ML-r²SCAN+rVV10 predicts that AuAgRh2Mg4Sb4 (I-4, #82) has a position of the lowest plasmon resonance of 14.5 eV.

ML-DFT-r2SCAN gives Cu3BiS4 (Pmn21, #31) a position of the lowest plasmon resonance of 11.5 eV.

ML-DFT-r2SCAN gives ReV3 (Pm-3n, #223) a position of the lowest plasmon resonance of 11.7 eV.

ML-DFT-r2SCAN gives Ga4Co3NiCa2 (P-4m2, #115) a position of the lowest plasmon resonance of 13.7 eV.

ML-DFT-r2SCAN gives Te3Cu4Si2 (C2/m, #12) a position of the lowest plasmon resonance of 16.6 eV.

ML-DFT-r2SCAN gives SnAu3Sr4 (I4/mmm, #139) a position of the lowest plasmon resonance of 9.8 eV.

ML-DFT-r2SCAN gives PdTi2N (Cmcm, #63) a position of the lowest plasmon resonance of 11.9 eV.

ML-DFT-r2SCAN predicts that ZrMn4Ir (F-43m) has a position of the lowest plasmon resonance of 13.5 eV.

ML-DFT-r2SCAN gives Ga5AgIr3 (P-62m, #189) a position of the lowest plasmon resonance of 16.9 eV.

ML-DFT-r2SCAN predicts that Au2Ir3Ge (P-1, #2) has a position of the lowest plasmon resonance of 21.5 eV.

ML-r²SCAN+rVV10 gives NiCa2B (R3m, #160) a position of the lowest plasmon resonance of 8.4 eV.

ML-DFT-r2SCAN gives Rh2TaSn (I4/mmm) a position of the lowest plasmon resonance of 16.3 eV.